Compound; Functional; Remark; Density ρ [g/cm³]
LaGeSeS glass (atomic ratio La:Ge:Se:S = 25:39:27:9); ML-r2SCAN+rVV10; a learned potential made the glass; 5.48
amorphous Bi46La44Si10 oxide; ML-r2SCAN+rVV10; a learned potential made the glass; 6.94
GeTeS glass (atomic ratio Ge:Te:S = 21:37:42); ML-r2SCAN+rVV10; a learned potential made the glass; 4.04
amorphous Lu30Si26Hf26Ta18 oxide; ML-r2SCAN+rVV10; a learned potential made the glass; 7.21
amorphous Ta84K10Hf6 oxide; ML-r2SCAN+rVV10; a learned potential made the glass; 7.33
amorphous Ti36La35Y29 oxide; ML-r2SCAN+rVV10; a learned potential made the glass; 5.25
amorphous Ni51B37P12; ML-r²SCAN; a learned potential made the glass; 6.64
amorphous La61B39 oxide; ML-r2SCAN+rVV10; a learned potential made the glass; 5.29